ML-DFT (r2SCAN) gives Pt6ZnGe2 [I41/amd] an unscreened plasma frequency of 3.97 eV.
ML-DFT (r2SCAN) gives tetragonal Ni$_4$MoCu [P4/mmm, no. 123] an unscreened plasma frequency of 4.98 eV.
ML-DFT (r2SCAN) predicts that tetragonal MgAu$_2$P [P4/mmm, no. 123] has an unscreened plasma frequency of 6.70 eV.
ML-DFT (r2SCAN) predicts that rhombohedral K$_2$Sc$_2$Se$_3$ [R-3m, no. 166] has an unscreened plasma frequency of 1.87 eV.
ML-DFT (r2SCAN) predicts that HoAu2 [I4/mmm] has an unscreened plasma frequency of 5.06 eV.
ML-DFT (r2SCAN) predicts that orthorhombic LuNiN$_2$ [Amm2, no. 38] has an unscreened plasma frequency of 3.25 eV.
ML-DFT (r2SCAN) gives V4CoPt5 [P4/mmm] an unscreened plasma frequency of 4.19 eV.
ML-DFT (r2SCAN) gives BaPd2InSn [P4/nmm] an unscreened plasma frequency of 4.30 eV.
ML-DFT (r2SCAN) gives MnSi2Mo3Pd6 [P4/mmm] an unscreened plasma frequency of 3.44 eV.
ML-DFT (r2SCAN) gives rhombohedral Ca$_3$Ga$_2$Cu$_7$ [R-3m, no. 166] an unscreened plasma frequency of 4.78 eV.
ML-DFT (r2SCAN) predicts that tetragonal Mn$_2$BIr$_9$ [P4/mmm, no. 123] has an unscreened plasma frequency of 4.25 eV.
ML-DFT (r2SCAN) predicts that Li2Ag3Zn3 [Cmcm] has an unscreened plasma frequency of 6.45 eV.
ML-DFT (r2SCAN) predicts that orthorhombic Ga$_3$As$_2$Se [Immm, no. 71] has an unscreened plasma frequency of 5.86 eV.
ML-DFT (r2SCAN) predicts that monoclinic La$_5$Cu$_3$Ag$_6$Pd$_{16}$ [P2$_1$, no. 4] has an unscreened plasma frequency of 2.78 eV.
ML-DFT (r2SCAN) gives rhombohedral BiPtO$_4$ [R-3, no. 148] an unscreened plasma frequency of 1.65 eV.
ML-DFT (r2SCAN) gives orthorhombic NiCo$_3$N$_2$ [Imm2, no. 44] an unscreened plasma frequency of 2.12 eV.
ML-DFT (r2SCAN) predicts that LaMg3Ru [Pnma] has an unscreened plasma frequency of 2.94 eV.
ML-DFT (r2SCAN) gives triclinic Mg$_6$Mn$_3$ZnS$_{12}$ [P-1, no. 2] an unscreened plasma frequency of 1.01 eV.
ML-DFT (r2SCAN) predicts that CaAlGaCuNi3 [Amm2] has an unscreened plasma frequency of 4.34 eV.
ML-DFT (r2SCAN) predicts that Zr11Ga11Co13 [Imma] has an unscreened plasma frequency of 1.64 eV.
ML-DFT (r2SCAN) predicts that tetragonal Nb$_6$NiCu [I4/mmm, no. 139] has an unscreened plasma frequency of 4.23 eV.
ML-r2SCAN+rVV10 predicts that cubic AgCdAs [F-43m, no. 216] has an unscreened plasma frequency of 3.07 eV.
ML-DFT (r2SCAN) gives orthorhombic Ga$_{10}$Si$_2$Ni$_9$Rh$_3$ [Cmmm, no. 65] an unscreened plasma frequency of 4.32 eV.
ML-DFT (r2SCAN) gives tetragonal YB$_2$C$_2$ [P4/mbm, no. 127] an unscreened plasma frequency of 5.23 eV.